Estimated by a model fitted to DFT

At the ML-predicted DFT (r2SCAN) level, arsenic hopping between interstitial positions in 3C-carborundum (charge state 0) shows a migration barrier of 1.74 eV.

According to ML-estimated hybrid DFT (HSE06), diffusion of the N_As-Va_As complex in aluminium arsenide (AlAs) (charge state 0) has a migration barrier of 2.56 eV.